Estimates for ideal, clean interfaces

With surrogate r2SCAN+rVV10, we obtain for P-6m2 TaN(10-11) on P63mc CdSe(0001)A (remark: this method failed a lab check: work of separation) a work of separation of 2.7 J/m². With surrogate r2SCAN+rVV10, we obtain for P6322 Ni3N(11-21) on I4/m Nb21S8(110) a work of separation of 4.47 J/m². With surrogate r2SCAN+rVV10, we obtain for a face-centered cubic Pt(111)/hexagonal Na₃Sb(0001) stack (remark: this method failed a lab check: work of separation) a work of separation of 1.6 J/m². Calculations on a trigonal BaMg₂As₂(0001)/rhombohedral Bi₂Te₃(0001) stack with surrogate r2SCAN+rVV10 yield a work of separation of 0.55 J/m². Calculations on a tetragonal Sn(110)/hexagonal WC(112̄0) stack with surrogate r2SCAN+rVV10 yield a work of separation of 2.68 J/m². With surrogate r2SCAN+rVV10, we obtain for an A15 Nb₃Te(110)/cubic LaRh₂(100) stack a work of separation of 4.3 J/m². Calculations on Pm-3m TbMg(110) on Fm-3m ScSe(100) with surrogate r2SCAN+rVV10 yield a work of separation of 1.45 J/m². Calculations on a cubic LaNi₂(100)/B1 LaBi(100) stack with surrogate r2SCAN+rVV10 yield a work of separation of 1.48 J/m². With surrogate r2SCAN+rVV10, we obtain for a cubic PdCu₃(110)/cubic K₂Pt(111) stack (remark: this method failed a lab check: work of separation) a work of separation of 1.5 J/m². Calculations on a cubic ZnAl₂O₄(111)/tetragonal LuPO₄(110) stack with surrogate r2SCAN+rVV10 yield a work of separation of 1.53 J/m². With surrogate r2SCAN+rVV10, we obtain for a cubic MgPd(100)/CsCl-type ErMg(100) stack a work of separation of 3.23 J/m². Calculations on Fm-3m Ag(110) on C2/m CuAl(11-2) with surrogate r2SCAN+rVV10 yield a work of separation of 2.07 J/m². With surrogate r2SCAN+rVV10, we obtain for a cubic PrB₆(111)/hexagonal Re(0001) stack a work of separation of 3.36 J/m². With surrogate r2SCAN+rVV10, we obtain for P6/mmm TaB2(0001) on P63/mmc Ta4AlC3(0001) a work of separation of 6.51 J/m². With surrogate r2SCAN+rVV10, we obtain for a face-centered cubic Th(110)/tetragonal Ni₃P(110) stack a work of separation of 3.08 J/m². Calculations on an α-Li₂O(111)/orthorhombic PdF₄(110) stack with surrogate r2SCAN+rVV10 yield a work of separation of 1.42 J/m².